Estimates for ideal, clean interfaces

Within ML-predicted r2SCAN+rVV10, Pnnm PtGe2(010) on I4/m Ga2Te5(121) (remark: this method failed a lab check: work of separation) is found to have a W_sep of 1.19 J m-2. Within ML-predicted r2SCAN+rVV10, ε-ZnO₂H₂(001) covered by tetragonal Zr₂Ni(110) (remark: this method failed a lab check: work of separation) is found to have a W_sep of 2.7 J m-2.